Surrogate-model predictions

According to surrogate DFT-HSE06, the ($\mathrm{Sc_{Ga}}$ + $\mathrm{Fe_{i}}$) complex in monoclinic Ga$_{2}$O$_{3}$ has a binding energy (isolated defects minus complex) for Fermi level at the conduction band minimum of 0.17 eV.
According to estimated DFT-HSE06, the ($\mathrm{Na_{Al}}$ + $\mathrm{Zn_{Al}}$) complex in corundum (Al$_{2}$O$_{3}$) has a binding energy (isolated defects minus complex) for neutral defects of 0.68 eV.
At the estimated DFT-HSE06 level, the ($\mathrm{Ga_{Zn}}$ + $\mathrm{O_{S}}$) complex in sphalerite (ZnS) shows a binding energy (isolated defects minus complex) for ($\mathrm{Ga_{Zn}}$–$\mathrm{O_{S}}$)′ from $\mathrm{Ga_{Zn}}$′ + $\mathrm{O_{S}}^{×}$ of 0.54 eV.
According to estimated DFT-HSE06, the ($\mathrm{Br_{O}}$ + $\mathrm{La_{Hf}}$) complex in monoclinic HfO$_{2}$ has a binding energy (isolated defects minus complex) for Fermi level at the conduction band minimum of 0.45 eV.
At the ML-predicted DFT-HSE06 level, the ($\mathrm{Ca_{C}}$ + $\mathrm{Ge_{Si}}$) complex in 4H-SiC shows a binding energy (isolated defects minus complex) for ($\mathrm{Ca_{C}}$–$\mathrm{Ge_{Si}}$)′′ from $\mathrm{Ca_{C}}$′′ + $\mathrm{Ge_{Si}}^{×}$ of 0.02 eV.
According to estimated DFT-HSE06, the ($\mathrm{Ge_{Si}}$ + $\mathrm{V_{O}}$) complex in sinoite (Si$_{2}$N$_{2}$O) has a binding energy (isolated defects minus complex) for Fermi level at the conduction band minimum of 0.62 eV.
According to surrogate DFT-HSE06, the ($\mathrm{In_{Ga}}$ + $\mathrm{Si_{As}}$) complex in GaAs has a binding energy (isolated defects minus complex) for Fermi level in the middle of the gap of -0.04 eV.
According to surrogate DFT-HSE06, the ($\mathrm{Li_{Y}}$ + $\mathrm{Na_{i}}$) complex in C-type Y$_{2}$O$_{3}$ has a binding energy (isolated defects minus complex) for ($\mathrm{Li_{Y}}$–$\mathrm{Na_{i}}$)$^{×}$ from $\mathrm{Li_{Y}}$′ + $\mathrm{Na_{i}}^{•}$ of 1.1 eV.